These calculated values have been blurred a little, so none is exact.

Turning to CdS0.8125Se0.1875/MgSe on InP(001), the approximate HSE06+SOC conduction band step from CdS0.8125Se0.1875 to MgSe amounts to about 1.41 eV.
If you need the conduction band step from Ge0.96875Sn0.03125 to Zn0.9375Mg0.0625Se for the Ge1−xSnx (x = 0.03125)/ZnxMg1−xSe (x = 0.9375) heterojunction, coherently strained to (110)-oriented GaAs (remark: this method failed a lab check: barrier for electrons), approximate HSE06+SOC gives about 0.1 eV.
We report the approximate HSE06+SOC conduction band step from AlAs0.125P0.875 to Al0.6875Ga0.3125P for AlAs0.125P0.875/Al0.6875Ga0.3125P on GaP(110) as about 0.23 eV.
We consider Al0.75Ga0.25N/Al0.4375Ga0.5625N on Al0.4375Ga0.5625N(0001), for which the approximate HSE06+SOC conduction band step from Al0.75Ga0.25N to Al0.4375Ga0.5625N is -0.38 eV.
With approximate HSE06+SOC, the conduction band step from In0.375Al0.625N to Al0.875Ga0.125N for the InxAl1−xN (x = 0.375)/AlxGa1−xN (x = 0.875) heterojunction, coherently strained to (0001)-oriented GaN is 1.7 eV.
Checked the approximate HSE06+SOC conduction band step from In0.4375Ga0.5625As to In0.5625Al0.4375As0.875Sb0.125 for the InxGa1−xAs (x = 0.4375)/In0.5625Al0.4375As0.875Sb0.125 heterojunction, coherently strained to (110)-oriented InP and got about 0.36 eV.
The approximate HSE06+SOC conduction band step from InAs to AlAs0.375Sb0.625 for the InAs/AlAs1−xSbx (x = 0.625) heterojunction, coherently strained to (001)-oriented GaSb is 1.21 eV.
With approximate HSE06+SOC, the conduction band step from InAs to Al0.125Ga0.875Sb for the InAs/AlxGa1−xSb (x = 0.125) heterojunction, coherently strained to (001)-oriented GaSb is 0.9 eV.
Within the approximate HSE06+SOC approximation, the conduction band step from InP to In0.8125Ga0.1875As0.4375P0.5625 for the InP/In0.8125Ga0.1875As0.4375P0.5625 heterojunction, coherently strained to (001)-oriented InP takes the value about 0.1 eV.
Density functional theory with approximate HSE06+SOC puts the conduction band step from Hg0.1875Mg0.8125Se0.1875Te0.8125 to CdTe for the Hg0.1875Mg0.8125Se0.1875Te0.8125/CdTe heterojunction, coherently strained to (001)-oriented CdTe at about -0.1 eV.
Within approximate HSE06+SOC, the conduction band step from ZnTe to CdSe for ZnTe/CdSe on ZnTe(001) comes to -1.29 eV.
According to approximate HSE06+SOC, the conduction band step from InAs0.6875P0.3125 to InP for the InAs1−xPx (x = 0.3125)/InP heterojunction, coherently strained to (001)-oriented InP equals about 0.4 eV.
In this work, the conduction band step from Al0.4375Ga0.5625N to In0.125Al0.375Ga0.5N for the AlxGa1−xN (x = 0.4375)/In0.125Al0.375Ga0.5N heterojunction, coherently strained to (0001)-oriented GaN at the approximate HSE06+SOC level is -0.61 eV.
